Surrogate-model predictions for known or invented materials (not simulated directly).

When a F-for-Se substitution (F_Se) in MgZnSeS (space group R3m) (in the growth that favours it most) is calculated with ML-r2SCAN with HSE06 band edges (remark: further charges may be stable), the defect formation energy of the -1 charge state for E_F at the valence band edge is 4.65 eV.